Surrogate-model predictions

At the ML-estimated r²SCAN level, Lu$_{i}$ migration in cuprite Cu$_{2}$O (Pn$\bar{3}$m, no. 224) (+3 charge state) shows a migration barrier of 0.74 eV.
At the ML-estimated HSE level, Mn$_{i}$ migration in 4H-SiC (P6$_{3}$mc, no. 186) (-1 charge state) shows a migration barrier of 2.43 eV.